# Machine-learning estimates for materials that may not exist (not first-principles results)

When MoCu3Ba3O12 (space group R-3, no. 148) is calculated with ML-r²SCAN, the formation energy is -1.72 eV per atom.

When a HfV gate electrode on amorphous SiO2 is calculated with ML-r²SCAN (remark: a learned potential made the glass; this method failed a lab check), the EWF is 3.66 eV.

We ran ML-r²SCAN on a crystalline HfWC2 gate electrode on amorphous ZrO2 (remark: a learned potential made the glass) and found that its work of separation with slabs frozen at the interface geometry is 2.20 J/m2.

When V_{Al} in Al2CuLiS4 (space group I-4, no. 82) is calculated with ML-r²SCAN with HSE06 band edges (remark: further charges may be stable), the donor level (+1/0) above Ev is 0.61 eV.